Estimated by a model fitted to DFT

{"compound": "ferroelectric orthorhombic HfO2", "system": "Re atom occupying a Hf site next to Sc at a Hf site", "method": "ML-estimated HSE06", "remark": "shallow levels aren't counted", "+1/0 level, VBM-referenced [eV]": 2.84}